# Properties predicted by machine learning for materials that may not exist

formula  symmetry  method  remark  result
a-Ti–Ge–Se (11 at.% Ti, 17 at.% Ge and 72 at.% Se)  -  ML-r2SCAN with HSE06's shift  a learned potential made the glass; this method failed a lab check  predicted optical gap E_opt from Tauc extrapolation 1.6 eV
Ga0.75In0.25As/GaP0.1875As0.8125 heterojunction (substrate: Si0.5Ge0.5(001))  -  ML-HSE06 + spin-orbit coupling  this method failed a lab check  conduction band offset (GaAs0.8125P0.1875 relative to In0.25Ga0.75As) 0.4 eV
B2 Cu3 Y1  #148  ML-r2SCAN  -  bulk resistivity at room temperature 35 μΩ·cm
Ga0.75Al0.25As/Al0.5Ga0.5As0.5625Sb0.4375 heterojunction (substrate: InP0.75Sb0.25(001))  -  ML-HSE06 + spin-orbit coupling  this method failed a lab check  valence band offset (Al0.25Ga0.75As relative to Al0.5Ga0.5As0.5625Sb0.4375) 0.0 eV